ML-r2SCAN with HSE06 band edges gives a Ca-for-Sn substitution (Ca_Sn) in tetragonal Nb2NiRuSn2 (No. 122) (at the allowed chemical potentials that minimize its formation energy) (remark: further charges may be stable) a formation energy with Fermi level in mid gap of 3.4 eV.
ML-r2SCAN with HSE06 band edges gives a Co-for-Sn substitution (Co_Sn) in orthorhombic Cu2CdSnSe2S2 (No. 42) (at the allowed chemical potentials that minimize its formation energy) (remark: further charges may be stable) a formation energy with Fermi level in mid gap of 1.2 eV.
ML-r2SCAN with HSE06 band edges gives a missing Ba atom (v_Ba) in tetragonal BaS3 (No. 113) (at the allowed chemical potentials that minimize its formation energy) (remark: further charges may be stable) a formation energy with Fermi level in mid gap of 0.7 eV.
an ML model of the study of a defect (r2SCAN+rVV10, against HSE06's band edges) predicts that interstitial H (H_i) in cubic RhPSe (No. 198) (remark: further charges may be stable) has a defect's formation energy in mid-gap, under the growth that favours it of 1.8 eV.